Neither calculated nor measured, every value below is a machine-learned model's estimate of what the named method would find. Some random noise has been added.

With the ML-estimated r2SCAN functional, the bulk-to-interface segregation energy for the Zn_Si substitutional defect located at the Si(110)/NiB boundary (remark: an idealized interface) works out to -1.9 eV.
The ML-estimated HSE06 result for the pair binding strength (energy by which the neutral pair lies below its separate neutral constituents) of the Cl interstitial and vanadium substituting for Sc side by side in Sc2O3 (Ia-3) is 4.92 eV.
Our ML-estimated r2SCAN estimate of the best-site segregation energy for one vanadium atom in an interstitial position in the interfacial region of amorphous Si0.6Ca0.4O1.16N0.29/SiGe(001) (remark: an idealized interface; a learned potential made the glass) is -1.7 eV.
Note that the ML-estimated r2SCAN relaxed work of separation (cost per unit area of detaching the film, with the impurity on the more favourable face) for the W(110)/B-type pentoxide-type Nb2O5(111) boundary decorated with 9.9 atoms/nm² of C (remark: not checked against measurements) is 0.2 J/m².
